Rough figures, taken from calculations and perturbed at random.

Estimated barrier height for electrons going from Al0.875Ga0.125As0.625P0.375 to AlAs for Al0.875Ga0.125As0.625P0.375/AlAs (substrate: GaAs(001)) (approximate HSE06+SOC): about 0.02 eV.
The predicted (+1/+2) level relative to the valence band maximum for O replacing N neighboring Mn replacing Ga in wurtzite GaN, using approximate HSE06, is 0.1 eV.
Approximate HSE06 puts the peak energy of the highest guest-atom jump for the Zr–vacancy pair moving on the Ga sublattice in zinc-blende GaAs (F-43m, no. 216, 2- charge state) at about 0.4 eV.
Within approximate r²SCAN, the solute segregation energy ΔE_seg referenced to a bulk-like site in Ge for interstitial bromine at the interface of germanium grown on (001)-oriented Si0.25Ge0.75 (sheet concentration of 0.79×10¹⁴ atoms/cm²) (remark: the alloy is an ordered stand-in) comes to 0.0 eV.
For the pairing energy (La_{Zr}^+1 + Sc_{Hf}^+1 → (La_{Zr}–Sc_{Hf})^+2, positive if bound) of Sc replacing Hf neighboring La replacing Zr in ordered Hf0.5Zr0.5O2 (Pc, no. 7, ordered alloy structure) (remark: the host may rearrange around La_Zr–Sc_Hf(+2); the host may rearrange around La_Zr(+1); the host may rearrange around Sc_Hf(+1)), approximate PBE0 yields 0.80 eV.
Applied to a vertical Mo0.5W0.5Te2/PtSeS heterostructure of monolayers (remark: this method failed a lab check: barrier for holes), approximate r2SCAN+rVV10 with HSE06 band edges gives the barrier height for holes going from PtSeS to Mo0.5W0.5Te2 as -1.54 eV.
According to approximate HSE06, the pairing energy (neutral pair from neutral constituents, positive if bound) for an interstitial Cu atom neighboring La replacing Hf in monoclinic HfO2 (P2_1/c, no. 14) equals 4.5 eV.
